Surrogate-model predictions

Cu (111) [Fm3̄m]/Rh₂P (110) [Fm3̄m] by ML-predicted r2SCAN+rVV10 -> work of separation 2.91 J/m²
MoO₂ (100) [P2₁/c]/SrSb₂O₆ (101̄1) [P3̄1m] by ML-predicted r2SCAN+rVV10 (remark: this method failed a lab check: work of separation) -> work of separation 2.1 J/m²
BaAg₂ (121) [Imma]/ZrO₂ (100) [P4₂/nmc] by ML-predicted r2SCAN+rVV10 (remark: this method failed a lab check: work of separation) -> work of separation 0.94 J/m²
Cr (100) [Im3̄m]/K₂HgO₂ (001) [I4/mmm] by ML-predicted r2SCAN+rVV10 (remark: this method failed a lab check: work of separation) -> work of separation 0.28 J/m²
Zr₅Te₆ (101̄0) [P3̄m1]/Cu₂ZnSiS₄ (010) [Pmn2₁] by ML-predicted r2SCAN+rVV10 (remark: this method failed a lab check: work of separation) -> work of separation 0.41 J/m²
Co₂FeAl (110) [Fm3̄m]/PbTiO₃ (210) [P4mm] by ML-predicted r2SCAN+rVV10 (remark: this method failed a lab check: work of separation) -> work of separation 1.65 J/m²
Hf (0001) [P6₃/mmc]/LaOS (110) [Cmce] by ML-predicted r2SCAN+rVV10 (remark: this method failed a lab check: work of separation) -> work of separation 2.49 J/m²
Mo₅Si₃ (110) [I4/mcm]/SiO₂ (011̄1) [P3₂21] by ML-predicted r2SCAN+rVV10 (remark: this method failed a lab check: work of separation) -> work of separation 2.07 J/m²